Provenance: each value below was estimated by a machine-learned model emulating the named method, and none was calculated or measured. Some random noise has been added.

ML-predicted DFT-r2SCAN | a single Fe interstitial at the interface between ZrAg and Si(001) (remark: an idealized interface) | segregation energy (dopant energy at the best interface site minus that inside the semiconductor) | -3.00 eV
With ML-predicted DFT-r2SCAN, the interface segregation energy (referenced to the dopant inside the semiconductor, negative if the best interface site attracts it) for the Te_Si substitutional defect in the interfacial region of amorphous SiO1.22N0.52/Si(001) (remark: an idealized interface; a learned potential made the glass) is -0.47 eV.
In ML-predicted DFT-r2SCAN, the segregation energy (final minus initial energy as the dopant leaves the semiconductor interior for the best interface site) associated with an interface between Y3Si5 (AlB2 type with ordered vacancies) and SiGe(001) containing interstitial Al (remark: an idealized interface) is about -2.4 eV.
For a system consisting of the TiB2/Si(111) heterointerface hosting an extra Sc atom between lattice sites (remark: an idealized interface), the ML-predicted DFT-r2SCAN dopant segregation energy (positive if the dopant prefers the semiconductor interior to every interface site) is -1.6 eV.
The value we adopt for the ML-predicted DFT-r2SCAN interfacial segregation energy (energy at the preferred interface site, taking the semiconductor interior as zero) of a single C interstitial placed at the ZrGe2 (C49)-on-Ge(001) interface (remark: an idealized interface) is -3.04 eV.
ML-predicted DFT-r2SCAN predicts the minimum segregation energy (interface minus semiconductor interior, at the most favourable site) for an interface between Nb3Ge and Si(001) containing one B atom in place of a host Si atom (remark: an idealized interface) to be -0.73 eV.
The interfacial segregation energy obtained with ML-predicted DFT-r2SCAN for a single N atom replacing Si at the Si(110) face beneath a layer of HfRh3 (relaxed from COD 1537856) (remark: an idealized interface) is about -3.4 eV.
Based on ML-predicted DFT-r2SCAN, the minimum segregation energy (interface minus semiconductor interior, at the most favourable site) for the Na_i defect at the interface of SiGe(001) with an overlayer of amorphous Ti0.6Zn0.4O1.6 (remark: an idealized interface; a learned potential made the glass) is estimated at -3.99 eV.
Based on ML-predicted DFT-r2SCAN, the dopant segregation energy (positive if the dopant prefers the semiconductor interior to every interface site) for the amorphous Dy0.9Si0.1O1.55/SiGe(001) heterointerface hosting an interstitial F atom (remark: an idealized interface; a learned potential made the glass) is estimated at -3.1 eV.
ML-predicted DFT-r2SCAN | the Mn_i defect at the FeB4 (relaxed from COD 1512396)/SiGe(001) interface (remark: an idealized interface) | segregation energy (best interface site versus semiconductor bulk, negative values favour pile-up) | -2.88 eV
In this work, the dopant segregation energy (positive if the dopant prefers the semiconductor interior to every interface site) for a single S interstitial at the boundary between Si(001) and a film of V3Ge (remark: an idealized interface) at the ML-predicted DFT-r2SCAN level is -0.39 eV.
Applied to the Mo interstitial placed at the amorphous Sc2O3-on-Si3Ge(001) interface (remark: an idealized interface; a learned potential made the glass), ML-predicted DFT-r2SCAN gives the dopant segregation energy as 0.5 eV.
Turning to an extra Cu atom between lattice sites at the interface of NbPd3 on Ge(001) (remark: an idealized interface), the ML-predicted DFT-r2SCAN segregation energy per atom (most stable interface position minus a position inside the semiconductor) amounts to -1.0 eV.
For the interfacial dopant segregation energy for a single S interstitial sitting between the GdSi2 film and the Ge(001) surface (remark: an idealized interface), the ML-predicted DFT-r2SCAN value is about -4.07 eV.
Method: ML-predicted DFT-r2SCAN; property: solute segregation energy (energy with the dopant at its preferred interface site less that with it in the semiconductor); structure: C at an interstitial site located at the SiGe(001)/Pd2Ge boundary (remark: an idealized interface); value: about -1.69 eV.
ML-predicted DFT-r2SCAN predicts the interfacial segregation energy (energy at the preferred interface site, taking the semiconductor interior as zero) for the F_i defect at the Si(111) face beneath a layer of BaGe (remark: an idealized interface) to be -3.5 eV.
For reference, the ML-predicted DFT-r2SCAN best-site segregation energy for the HfRh (relaxed from COD 1522742)/Ge(001) heterointerface hosting substitutional Te (remark: an idealized interface) is -2.24 eV.
